ML-r2SCANh predicts that CdSi3GeTe2Se3 (P3m1) (remark: without LO-TO splitting) has a highest zone-center phonon frequency of 419 cm⁻¹. ML-PBEsol+U predicts that LaDyB2O6 (P4/mmm) (remark: without LO-TO splitting) has a highest zone-center phonon frequency of 1299 cm⁻¹. ML-DFT-r2SCAN gives stannite CZTSe (remark: without LO-TO splitting) a highest zone-center phonon frequency of 230 cm⁻¹. ML-r2SCAN+U predicts that Sr3MnO5 (P4/mmm) (remark: without LO-TO splitting) has a highest zone-center phonon frequency of 662 cm⁻¹.